# Properties predicted by machine learning for materials that may not exist

Cu2BeSiTe4 (I-4, tetragonal), H at an interstitial site by ML-r2SCAN+rVV10, against HSE06's band edges -> defect's deepest level, from the nearer band edge 0.363 eV